Ba2CeS3 (P-3m1) by ML-r2SCAN -> interband part of Im ε(ω) at a photon energy of 1.25 eV 2.70
GdTi3Ge2 (P6/mmm) by ML-r2SCAN -> interband part of Im ε(ω) at a photon energy of 1.25 eV 23.7
Mg2Zn3CdGe3 (Amm2) by ML-r2SCAN -> interband part of Im ε(ω) at a photon energy of 1.25 eV 17.9
Zr2Si (dizirconium silicide) (I4/mmm) by ML-r2SCAN -> interband part of Im ε(ω) at a photon energy of 1.25 eV 28.2
TbMn6Ga2Sn4 (P2_1/m) by ML-r2SCAN -> interband part of Im ε(ω) at a photon energy of 1.25 eV 29.8
YPt5Sn2 (Immm) by ML-r2SCAN -> interband part of Im ε(ω) at a photon energy of 1.25 eV 30.5
LaMgNiAl2 (Imm2) by ML-r2SCAN -> interband part of Im ε(ω) at a photon energy of 1.25 eV 25.3
Pd2PtGa8 (C2/m) by ML-r2SCAN -> interband part of Im ε(ω) at a photon energy of 1.25 eV 42.6
NbZn2TeSe2 (P21/m) by ML-r²SCAN+rVV10 -> interband part of Im ε(ω) at a photon energy of 1.25 eV 4.29
Ti4Pt5Ag (P4/mmm) by ML-r2SCAN -> interband part of Im ε(ω) at a photon energy of 1.25 eV 31.8
NbTa2N (P4/nmm) by ML-r2SCAN -> interband part of Im ε(ω) at a photon energy of 1.25 eV 34.4
Sr2Ba3Mg (Cmmm) by ML-r2SCAN -> interband part of Im ε(ω) at a photon energy of 1.25 eV 17.7
Cr4IrGe (I422) by ML-r2SCAN -> interband part of Im ε(ω) at a photon energy of 1.25 eV 34.5
Pt12RhIn3 (P4/mmm) by ML-r2SCAN -> interband part of Im ε(ω) at a photon energy of 1.25 eV 44.5
Ca3Pt8Cu (R3m) by ML-r2SCAN -> interband part of Im ε(ω) at a photon energy of 1.25 eV 31.4
Y4CoNi (F-43m) by ML-r2SCAN -> interband part of Im ε(ω) at a photon energy of 1.25 eV 30.8